Output of a DFT surrogate

1. amorphous Sn63Zn24Ge13 oxide: ML-r2SCAN+rVV10 (remark: a learned potential made the glass) per-atom formation energy -1.7 eV per atom
2. amorphous B20H50C30 at 1.984 g/cm³: ML-r2SCAN+rVV10 (remark: a learned potential made the glass) per-atom formation energy 0.1 eV per atom
3. amorphous As50Ga32Zr18 oxide: ML-r2SCAN+rVV10 (remark: a learned potential made the glass) per-atom formation energy -2.1 eV per atom
4. a-Se56Te27Si17: ML-r2SCAN+rVV10 (remark: a learned potential made the glass) per-atom formation energy -0.2 eV per atom
5. amorphous Si56La29Zr15 oxide: ML-r2SCAN+rVV10 (remark: a learned potential made the glass) per-atom formation energy -3.3 eV per atom
6. amorphous Fe78B15Ga7: ML-r2SCAN (remark: a learned potential made the glass) per-atom formation energy 0.0 eV per atom
7. amorphous Hf67Al33 oxynitride with 39% N: ML-r2SCAN+rVV10 (remark: a learned potential made the glass) per-atom formation energy -2.8 eV per atom
8. a-S65Se21Ti14: ML-r2SCAN+rVV10 (remark: a learned potential made the glass) per-atom formation energy -0.3 eV per atom
9. a-Zr0.58Ti0.42O1.53N0.31: ML-r2SCAN+rVV10 (remark: a learned potential made the glass) per-atom formation energy -3.2 eV per atom
10. a-ZnO-In2O3-SnO2-WO3 (20.2 mol% SnO2, 13.5 mol% WO3 and 12.4 mol% In2O3, balance ZnO): ML-r2SCAN+rVV10 (remark: a learned potential made the glass) per-atom formation energy -1.8 eV per atom
11. Fe81B16Zr3 metallic glass: ML-r2SCAN (remark: a learned potential made the glass) per-atom formation energy 0.0 eV per atom
12. a-SnO2-WO3-GeO2 (34 mol% WO3 and 7 mol% GeO2, balance SnO2): ML-r2SCAN+rVV10 (remark: a learned potential made the glass) per-atom formation energy -1.9 eV per atom